Calculated results with some random noise added

Task: estimate the approximate HSE06 result for the V_As-H_i pair in zinc-blende GaAs (remark: v_As–H_i(-2) can rearrange into a lower defect; v_As–H_i can rearrange into a lower defect; v_As can rearrange into a lower defect).
Answer: fixed-charge binding energy for v_As(-1) + H_i(-1) → v_As–H_i(-2) 1.18 eV